# Properties predicted by machine learning for real and hypothetical materials (not first-principles results)

ML-r²SCAN gives V6Cr3Ga3Ge4 (space group #147) a volume of 15 A^3/atom.